Estimates for ideal, clean interfaces

| Crystal | Functional | Remark | W_sep [J/m2] |
|---|---|---|---|
| cubic ZrRu(110)/D0a Cu3Al(100) interface | surrogate r2SCAN+rVV10 | - | 3.77 |
| L12 ThRh3(100)/zircon-type ZrSiO4(110) interface | surrogate r2SCAN+rVV10 | this method failed a lab check: work of separation | 1.07 |
| Cu(111) in contact with MgB-ended aluminium diboride-structured MgB2(10−14) | surrogate r2SCAN+rVV10 | this method has passed no lab check, and failed one on pairs that react | 2.58 |
| orthorhombic TiSi(001)/NaCl-type NaI(110) interface | surrogate r2SCAN+rVV10 | this method failed a lab check: work of separation | 0.77 |